Neural-network predictions for known or invented materials (not simulated directly).

triclinic YBiMoAs [P1]
functional: ML-r2SCAN
longitudinal elastic wave velocity (vl): 4.1 km/s

tetragonal BiSc₃P₂ [I4/mmm]
functional: ML-r2SCAN+rVV10
longitudinal elastic wave velocity (vl): 5.4 km/s

orthorhombic Li₂Ni₆RhH₉ [Immm]
functional: ML-r2SCAN
longitudinal elastic wave velocity (vl): 6.0 km/s

monoclinic Si₄MoO₅ [C2/m]
functional: ML-r2SCAN+U
longitudinal elastic wave velocity (vl): 7.2 km/s

monoclinic AcMnGa₃ [Cm]
functional: ML-r2SCAN
longitudinal elastic wave velocity (vl): 4.0 km/s

orthorhombic ordered SrFe₂As₀.₅P₁.₅ [Amm2]
functional: ML-r2SCAN
longitudinal elastic wave velocity (vl): 4.8 km/s

hexagonal GeW₁₇Se₃₆ [P6̄m2]
functional: ML-r2SCAN+rVV10
longitudinal elastic wave velocity (vl): 3.3 km/s

tetragonal Gd₂Au₅Al₁₀Ge₂ [I4/mmm]
functional: ML-r2SCAN
longitudinal elastic wave velocity (vl): 4.6 km/s

tetragonal ordered Ca₀.₂₅Sr₀.₇₅S [P4/mmm]
functional: ML-r2SCAN+rVV10
longitudinal elastic wave velocity (vl): 5.5 km/s

PtMg3 [P4/mmm]
functional: ML-r2SCAN
longitudinal elastic wave velocity (vl): 4.4 km/s

hexagonal Ca₆MnSn₂ [P6̄2m]
functional: ML-r2SCAN
longitudinal elastic wave velocity (vl): 4.4 km/s

orthorhombic Ba₃Mg₄Pt₄ [Immm]
functional: ML-r2SCAN
longitudinal elastic wave velocity (vl): 3.3 km/s